Estimated by a model fitted to DFT

When TiAl(101) on SrF2(110) (fluorite structure) is calculated with surrogate r2SCAN+rVV10 (remark: this method failed a lab check: a work of adhesion's change between two substrates), the ideal work of separation is 0.7 J/m².

When In(101) [I4/mmm]/BaSiO3(001) [P212121] is calculated with surrogate r2SCAN+rVV10 (remark: this method failed a lab check: work of separation), the ideal work of separation is 0.6 J/m².

When Mo2N(001) [I41/amd]/InGaSb2(001) [P-4m2] [zincblende (100)] is calculated with surrogate r2SCAN+rVV10 (remark: this method failed a lab check: work of separation), the ideal work of separation is 2 J/m².

When PrPt2(111) [Fd-3m]/GaSe(0001) [P-6m2] is calculated with surrogate r2SCAN+rVV10 (remark: this method failed a lab check: work of separation), the ideal work of separation is 1 J/m².

We ran surrogate r2SCAN+rVV10 on YSb(100) [Fm-3m]/BaPd(111) [Cmcm] and found that its ideal work of separation is 1.1 J/m².

When P63/mmc Cd(0001) on I4/mcm CuAl2(101) is calculated with surrogate r2SCAN+rVV10, the ideal work of separation is 1.4 J/m².

We ran surrogate r2SCAN+rVV10 on P6/mmm MgB2(10-10) on Cmcm Al2TiO5(010) (remark: this method failed a lab check: work of separation) and found that its ideal work of separation is 2.2 J/m².

When Nb5Ge3(110) [I4/mcm]/BaAg5(0001) [P6/mmm] is calculated with surrogate r2SCAN+rVV10, the ideal work of separation is 2.4 J/m².

We ran surrogate r2SCAN+rVV10 on PdCu3(100) [Pm-3m]/TmNiSb(110) [F-43m] (remark: this method failed a lab check: work of separation) and found that its ideal work of separation is 2.6 J/m².

When Mo5Si3(110) [I4/mcm]/SiTe2(0001) [P-3m1] is calculated with surrogate r2SCAN+rVV10, the ideal work of separation is 2.6 J/m².

We ran surrogate r2SCAN+rVV10 on Pm-3m VRh3(100) on R-3m Bi2Te2Se(0001) (remark: this method failed a lab check: work of separation) and found that its ideal work of separation is 1.8 J/m².

We ran surrogate r2SCAN+rVV10 on Bi4Se3(0001) [R-3m]/Ca3VN3(010) [Cmcm] (remark: this method failed a lab check: work of separation) and found that its ideal work of separation is 0.7 J/m².

When Fm-3m Pt(100) on Im-3m K(100) is calculated with surrogate r2SCAN+rVV10, the ideal work of separation is 2 J/m².

When the OsO2(110)–Ag(001) interface is calculated with surrogate r2SCAN+rVV10 (remark: this method has passed no lab check, and failed one on pairs that react), the ideal work of separation is 1.5 J/m².

When P213 PtAl(100) on P42/n Zr3Ge(100) is calculated with surrogate r2SCAN+rVV10, the ideal work of separation is 3.1 J/m².

We ran surrogate r2SCAN+rVV10 on ErMg(100) [Pm-3m]/Ta2AlC(0001) [P63/mmc] and found that its ideal work of separation is 3.4 J/m².

When ZrRu(111) [Pm-3m]/Au(110) [Fm-3m] is calculated with surrogate r2SCAN+rVV10, the ideal work of separation is 3.7 J/m².

We ran surrogate r2SCAN+rVV10 on Mo2C(111) [Pbcn]/V3Sb(100) [Pm-3n] and found that its ideal work of separation is 4.6 J/m².

When P21/m Nb2Se3(10-1) on Pm-3m KTaO3(110) is calculated with surrogate r2SCAN+rVV10 (remark: this method failed a lab check: work of separation), the ideal work of separation is 0.6 J/m².

We ran surrogate r2SCAN+rVV10 on Rh(100) [Fm-3m]/CuAu(110) [P4/mmm] and found that its ideal work of separation is 4.1 J/m².

We ran surrogate r2SCAN+rVV10 on Cu3Sn(001) [Pmmn]/Tb(0001) [P63/mmc] and found that its ideal work of separation is 2.9 J/m².

We ran surrogate r2SCAN+rVV10 on LiTl(111) [Pm-3m]/LaPt2(111) [Fd-3m] and found that its ideal work of separation is 1.9 J/m².

When Pd2Si(0001) [P-62m]/Al5C3N(0001) [P63/mmc] is calculated with surrogate r2SCAN+rVV10 (remark: this method failed a lab check: work of separation), the ideal work of separation is 2 J/m².

We ran surrogate r2SCAN+rVV10 on Ar(100) [Fm-3m]/MoTe2(0001) [P63/mmc] and found that its ideal work of separation is 0.2 J/m².

We ran surrogate r2SCAN+rVV10 on NiSi2(110) [Fm-3m]/Nb3Pt(110) [Pm-3n] and found that its ideal work of separation is 4.6 J/m².

When Sr2GeSe4(100) [Ama2]/ZnTiO3(10-14) [R-3] is calculated with surrogate r2SCAN+rVV10, the ideal work of separation is 0.6 J/m².

We ran surrogate r2SCAN+rVV10 on WP2(111) [Cmc21]/GeSe(100) [Pnma] (remark: this method failed a lab check: work of separation) and found that its ideal work of separation is 1 J/m².

We ran surrogate r2SCAN+rVV10 on CoSn2(101) [I4/mcm]/HfSe2(0001) [P-3m1] (remark: this method failed a lab check: work of separation) and found that its ideal work of separation is 0.4 J/m².

We ran surrogate r2SCAN+rVV10 on I-42d CuGaSe2(101) on C2/m ZnV2O6(001) and found that its ideal work of separation is 0.3 J/m².

We ran surrogate r2SCAN+rVV10 on ZrSi2(001) [Cmcm]/SrIn2P2(0001) [P63/mmc] (remark: this method failed a lab check: work of separation) and found that its ideal work of separation is 1.6 J/m².

We ran surrogate r2SCAN+rVV10 on YSi2(11-20) [P6/mmm]/Ta2GaC(0001) [P63/mmc] and found that its ideal work of separation is 3.4 J/m².

We ran surrogate r2SCAN+rVV10 on PaN(111) [Fm-3m]/PbI2(0001) [P63mc] [4H polytype] (remark: this method failed a lab check: work of separation) and found that its ideal work of separation is 1.1 J/m².